According to ML-r2SCAN shifted to the HSE06 gap, Cs2IrH7 (space group C2/c) has a birefringence at long wavelengths of 0.023.
According to ML-r2SCAN shifted to the HSE06 gap, Li5Ac6Al11In2S31 (space group C2) has a birefringence at long wavelengths of 0.017.
According to ML-r2SCAN shifted to the HSE06 gap, SrCa(CO3)2 (space group P2_1/m) has a birefringence at long wavelengths of 0.15.
At the ML-r2SCAN shifted to the HSE06 gap level, K3LiZr3S8 (space group R-3m) shows a birefringence at long wavelengths of 0.3.
At the ML-r2SCAN shifted to the HSE06 gap level, La3MnBSe7 (space group P63) shows a birefringence at long wavelengths of 0.021.
According to ML-r2SCAN+rVV10 shifted to the HSE06 gap, BaSrCa4As4 (space group Aem2) has a birefringence at long wavelengths of 0.05.
According to ML-r2SCAN shifted to the HSE06 gap, Mg7BPd7F45 (space group P1) has a birefringence at long wavelengths of 0.026.
At the ML-r2SCAN+U shifted to the HSE06 gap level, Ba2FeTa2O8(OH) (space group P31m) shows a birefringence at long wavelengths of 0.03.
According to ML-r2SCAN+U shifted to the HSE06 gap, Ni(NO3)2 (space group C2/c) has a birefringence at long wavelengths of 0.18.
According to ML-r2SCAN shifted to the HSE06 gap, CsH2PO3 (space group P2_1/c) has a birefringence at long wavelengths of 0.021.
At the ML-r2SCAN+U shifted to the HSE06 gap level, Co3Mn2O7 (space group Cm) shows a birefringence at long wavelengths of 0.18.
At the ML-r2SCAN+rVV10 shifted to the HSE06 gap level, K2ZrNbCl4F6 (space group P-1) shows a birefringence at long wavelengths of 0.08.